Estimates for ideal, clean interfaces

LuPd (111) (Pm-3m)/Co (10-10) (P6_3/mmc) / ML-predicted r2SCAN+rVV10 / interface separation energy: 3.38 J m-2